junction between NaTaO₃ and LaGaO₃ (substrate: SrTiO₃(001)) by an ML model of a dielectric-dependent hybrid + SOC (remark: this method failed a lab check) => hole barrier from the first layer into the second -0.22 eV
junction between LaAl₀.₇₅Y₀.₂₅O₃ and LaAl₀.₅Sc₀.₅O₃ (substrate: LSAT(001)) by an ML model of a dielectric-dependent hybrid + SOC (remark: this method failed a lab check) => hole barrier from the first layer into the second 0.04 eV
YInO3/CaSnO3 on YInO3(001) by an ML model of a dielectric-dependent hybrid + SOC (remark: this method failed a lab check) => hole barrier from the first layer into the second 0.88 eV
junction between β-Al₀.₂₅In₀.₂₅Ga₁.₅O₃ and β-Al₁.₅In₀.₅O₃ (substrate: β-Ga₂O₃(001)) by an ML model of a dielectric-dependent hybrid + SOC (remark: this method failed a lab check) => hole barrier from the first layer into the second 0.29 eV